# A fitted model's guesses for possibly hypothetical materials

| crystal | method | work per unit area to rigidly separate the interface [J/m2] |
|---|---|---|
| Nb (110)/monolayer Bi2Te3 junction | ML-r2SCAN+rVV10 | 3.55 |
| monolayer BiOCl on Au(110) | ML-r2SCAN+rVV10 | 0.44 |
| NbS2/monolayer MoSSe (Se side down) junction | ML-r2SCAN+rVV10 | 0.36 |
| monolayer GeS on Pt3Sn(111) | ML-r2SCAN+rVV10 | 1.75 |